Neural-network predictions for possibly hypothetical materials (not calculations)

crystal  functional  remark  formation energy [eV/atom]
a-Al–Ga–Ge–Se (44 at.% Al, 3 at.% Ga, 20 at.% Ge and 33 at.% Se)  ML-r2SCAN+D3  a learned potential made the glass  -0.60